Q: What does ML-r2SCAN+rVV10 give for amorphous tungsten magnesium yttrium oxynitride (Mg/(W+Mg+Y) = 0.32, Y/(W+Mg+Y) = 0.05, N/(N+O) = 0.4) (remark: a learned potential made the glass)?
A: The density is 6.72 g/cm³.

Q: What does ML-r2SCAN+D3 give for amorphous Se0.66Sb0.19Si0.08Ge0.07 (remark: a learned potential made the glass)?
A: The predicted E_g (without band tails) is 1.73 eV.

Task: estimate the ML-r2SCAN meta-GGA result for TiMg on amorphous HfO2 (remark: a learned potential made the glass).
Answer: unrelaxed W_sep 2.42 J/m^2

Q: What does ML-r2SCAN meta-GGA give for a (100)-oriented surface of cubic TiC (titanium carbide) in No. 225?
A: The vacuum work function is 4.64 eV.